Source of all values: a machine-learned model estimating the named method's output, not calculations or measurements. Some random noise has been added.

In the ML-r2SCAN description of a single Cl interstitial sitting between the Yb3Si5 (AlB2 type with ordered vacancies) film and the Ge(001) surface (remark: an idealized interface), the interfacial segregation energy (energy at the preferred interface site, taking the semiconductor interior as zero) is -3.6 eV.
Result for one Ru atom in an interstitial position at the boundary between Ge(001) and a film of Sc3Si5 (remark: an idealized interface), ML-r2SCAN level, segregation energy: about -3.6 eV.
For the pair dissociation energy (energy needed to split the neutral pair into isolated neutral defects) of a single Hf interstitial with the O-on-Se substitution as its nearest neighbour in zinc-blende ZnSe, ML-HSE06 yields 1.61 eV.
With the ML-HSE06 functional, the binding energy (energy released when two neutral defects form a neutral pair) for interstitial Ti and Ba substituting for Si side by side in SiC (F-43m) works out to 3.5 eV.
Next is the Mo_i defect trapped by a complex of one vacancy and two C on adjoining lattice sites in germanium (remark: all defects neutral), where ML-HSE06 puts the binding energy of the added interstitial at 4.4 eV.
In the ML-HSE06 description of the Li_i defect directly beside the P-on-O substitution in rutile GeO2, the association energy (energy released on pairing, with all species neutral) is 1.5 eV.
Entry for the Pd(111)/S-ended 211 MAX-type Ti2SC(0001) stack with F at an areal density of 8.1 nm^-2 between the layers (remark: not checked against measurements): ML-r2SCAN relaxed film-substrate work of separation = 0.03 J/m².
System: substitutional Ga on the Ge site at the interface of VRh3 (relaxed from COD 1523066) on Ge(001) (remark: an idealized interface); functional: ML-r2SCAN; interfacial segregation energy: -0.28 eV.
Next is the S_i defect at the junction of MoN and Si(110) (remark: an idealized interface), where ML-r2SCAN puts the segregation energy per atom (most stable interface position minus a position inside the semiconductor) at -2.72 eV.
We consider TiN(001) in contact with ThO2(111) (fluorite structure) across an interface containing 6.3 atoms of B per square nanometre (remark: this method failed a lab check: a work of adhesion's change between two substrates), for which the ML-r2SCAN+rVV10 interfacial work of separation is about 1.2 J/m2.
In the case of a pair of adjacent defects in bulk 2H-MoS2 comprising the Re_Mo substitutional defect and Hf at a site normally held by Mo, the pair binding energy (neutral charge states, negative if unbound) from ML-HSE06 is 0.35 eV.
The ML-HSE06 result for the binding energy (drop in energy from two distant neutral defects to one neutral pair) of Se occupying one O site with substitutional Sc on the Al site as its nearest neighbour in α-Al2O3 is 0.0 eV.
For GaAs containing Te substituting for As and interstitial Nb as nearest neighbours, we find the ML-HSE06 defect-pair binding energy (all species neutral, positive for attraction) to be 0.4 eV.
The short answer is that the ML-r2SCAN segregation energy per dopant atom for a single Sc interstitial at the interface of Ni3Ge on Ge(001) (remark: an idealized interface) is -3.0 eV.
Estimated defect-pair binding energy for a single B interstitial with the Se-on-O substitution as its nearest neighbour in LaAlO3 (R-3c) (remark: all defects neutral) (ML-HSE06): about 0.43 eV.
[ML-HSE06] The binding energy of the added interstitial for a vacancy with one N on neighbouring lattice sites in germanium with the Ag_i defect attached (remark: all defects neutral) is 3.7 eV.
